Surrogate-model predictions

{"formula": "monoclinic HfO2", "case": "I atom occupying an O site beside a Be atom occupying a Hf site", "xc": "ML-predicted HSE06", "remark": "shallow levels aren't counted", "ε(-1/-3) − E_V [eV]": 5.65}
{"formula": "Ge", "sg": "Fd-3m", "case": "diffusing Si interstitials, q = 0, diamond-cubic", "xc": "estimated r2SCAN", "hopping barrier for long-range diffusion [eV]": 0.67}
{"formula": "cubic ZnSe", "case": "F in place of one Se atom next to Sn on the Zn site", "xc": "ML-predicted HSE06", "remark": "shallow levels aren't counted", "ε(+1/-1) − E_V [eV]": 2.17}
{"formula": "wurtzite AlN", "case": "interstitial Be next to interstitial N", "xc": "ML-predicted HSE06", "stabilization energy of the pair in Be_i(+2) + N_i(-1) → Be_i–N_i(+1) [eV]": 2.85}